Machine-learning estimates, not calculations

Task: estimate the ML-r²SCAN+rVV10 result for tetragonal V3B2(201) on an orthorhombic Ag2SO4(011) substrate (remark: this method failed a lab check: work of separation).
Answer: separation work 2.08 J/m2

Q: What does ML-r²SCAN+rVV10 give for cubic InP(110) on a trigonal SrMg2Bi2(0001) substrate?
A: The separation work is 0.84 J/m2.

Task: estimate the ML-r²SCAN+rVV10 result for cubic YPt3(111) on a ζ-Fe2N-type W2C(010) substrate.
Answer: separation work 4.4 J/m2

Q: What does ML-r²SCAN+rVV10 give for the Re(0001)/TiSi2(001) (C54 structure) interface (remark: this method has passed no lab check, and failed one on pairs that react)?
A: The ideal work of separation (W_sep) is 4.31 J/m2.

Task: estimate the ML-r²SCAN+rVV10 result for orthorhombic NiSi(001) on an orthorhombic Pd2B(101) substrate.
Answer: separation work 2.97 J/m2

Task: estimate the ML-r²SCAN+rVV10 result for P63/mmc TiSe(10-10) on P6/mmm YCu5(10-10).
Answer: separation work 1.68 J/m2

Q: What does ML-r²SCAN+rVV10 give for FeSi-type PdGa(100) on an orthorhombic CoB(001) substrate?
A: The separation work is 3.71 J/m2.

Q: What does ML-r²SCAN+rVV10 give for NaCl-type LiI(100) on an orthorhombic SrCaGe(001) substrate?
A: The separation work is 0.62 J/m2.

Task: estimate the ML-r²SCAN+rVV10 result for face-centered cubic Th(111) on a cubic PtAl(111) substrate.
Answer: separation work 3.82 J/m2

Q: What does ML-r²SCAN+rVV10 give for cubic YSe(100) on a CrSi2-type NbGe2(10-10) substrate?
A: The separation work is 1.86 J/m2.

Task: estimate the ML-r²SCAN+rVV10 result for F-43m AlAs(110) on I-42d MgSiAs2(001).
Answer: separation work 1.18 J/m2

Task: estimate the ML-r²SCAN+rVV10 result for R-3m Bi(0001) on P63mc CdSe(0001)A (remark: this method failed a lab check: work of separation).
Answer: separation work 0.37 J/m2

Task: estimate the ML-r²SCAN+rVV10 result for orthorhombic RuSb2(110) on a tetragonal MgH2(110) substrate.
Answer: separation work 0.46 J/m2

Q: What does ML-r²SCAN+rVV10 give for MgCu2-type YNi2(110) on a cubic perovskite RbCaF3(110) substrate (remark: this method failed a lab check: work of separation)?
A: The separation work is 1.03 J/m2.

Task: estimate the ML-r²SCAN+rVV10 result for hexagonal TiSe(10-10) on an orthorhombic Cs2S3(010) substrate (remark: this method failed a lab check: work of separation).
Answer: separation work 0.25 J/m2

Task: estimate the ML-r²SCAN+rVV10 result for cubic GaAs(110) on an orthorhombic BiNbO4(010) substrate.
Answer: separation work 0.4 J/m2